ML estimates for possibly hypothetical materials (not simulated directly)

compound	space group	case	functional	remark	result
amorphous Al0.57Si0.38Ti0.05O1.57N0.1	-	-	ML-r²SCAN	a learned potential made the glass	predicted electronic band gap taking tail states into account 2.9 eV
tetragonal Ag4LaSi2	P4_2/mnm	(1 0 1) surface plane	ML-r²SCAN	-	work function φ 3.6 eV
Y2Ru2Ir3B4	Fmmm	-	ML-r²SCAN	-	shear modulus 104 GPa
La18Co4Te3Pt3Rh2	R3m	-	ML-r2SCAN+rVV10	-	compression modulus 48 GPa
In4(TeO3)3	R3	-	ML-HSE06	-	enthalpy of formation -1.1 eV/atom
TaIr/AlN(10-10) stack	-	-	ML-r2SCAN with HSE06 band edges	this method failed a lab check	electron barrier height 2.8 eV
orthorhombic SnCdCu2Se2S2	Fmm2	Sb_Sn defect	ML-r2SCAN with HSE06 band edges	further charges may be stable	(0/-) thermodynamic transition level above the valence band edge 0.9 eV
single-layer SnSe on an As(01-12) electrode	-	-	ML-r2SCAN+rVV10 with HSE06 band edges	this method failed a lab check	electron barrier height 1.0 eV
Bi in Rh at 600 K	-	-	ML-r²SCAN	-	intergranular segregation free energy -0.9 eV
orthorhombic cesium stannate	Cmc2_1	(1 0 0) surface plane	ML-r²SCAN	-	IP 3.6 eV
Ca8HoCr10Ag3F52	R-3	-	ML-HSE06	4f levels left out	predicted band gap 4.7 eV
BeCHF2	P-3m1	-	ML-r²SCAN	-	compression modulus 32 GPa
Pnnm InS(101) on Ia-3 Ho2O3(110)	-	-	ML-r2SCAN+rVV10 with HSE06 band edges	4f levels left out	valence band offset ΔEv (positive if lower in Ho2O3) 2.1 eV
KCaY(PO4)2	P64	-	ML-r²SCAN	-	average LTC at 300 K excluding isotope scattering, from r2SCAN Boltzmann transport calculations 1.5 W m⁻¹ K⁻¹
Ti2Ni-type PtHf2	-	(3 1 1) surface plane	ML-r²SCAN	-	surface energy per unit area 2.1 J m⁻²
orthorhombic Bi4Sc4Na7RbTe16	Cmm2	-	ML-DD-RSH-CAM with spin-orbit coupling	-	predicted band gap 1.2 eV